# Machine-learning estimates for known or invented materials

crystal & space group & case & theory & remark & result \\
\hline
Pm-3m TiTc(111) on Pnma TiSi(110), fit 2 & - & - & ML-r²SCAN+rVV10 & this method failed a lab check & work of separation 4.57 J/m² \\
ZnIn2VO6 & P-1 & - & ML-r²SCAN+U & - & hole mass 7.3 m_e \\
Mo(111)/single-layer HfSe2 contact & - & - & ML-r²SCAN+rVV10 & - & unrelaxed work of separation 1.67 J/m² \\
Ge2Sb2Te5(0001) [P-3m1]/TiN(100) [Fm-3m] & - & - & ML-r²SCAN+rVV10 & this method failed a lab check & work of separation 0.68 J/m² \\
OsIrSiP3 & Pm & absolute temperature 300 K & ML-r2SCAN & - & isotopically pure lattice thermal conductivity 30.8 W/(m K) \\
ZrIn(2 2 1) slab & Pm-3m & - & ML-r2SCAN & - & surface energy 1.37 J/m2 \\
SnSeS & Pnma & - & ML-HSE06 & - & estimated band gap 1.30 eV \\
NbSi2 & P6222 & neutral Si vacancy, Si-rich & ML-r2SCAN & - & defect formation energy 2.24 eV \\
In2As(01-11) slab & P-3m1 & - & ML-r²SCAN+rVV10 & - & work function 4.09 eV \\
Au8In3Ga2 & I4/mmm & - & ML-r2SCAN & - & plasma frequency 6.41 eV \\
SiO2–Y2O3 glass (90.7 mol% SiO2, 9.3 mol% Y2O3) & - & - & ML-r2SCAN & a learned potential made the glass & estimated gap with tail states 4.86 eV \\
Al2O3/Si3W interface & - & - & ML-r2SCAN & a learned potential made the glass & unrelaxed work of separation 1.33 J/m² \\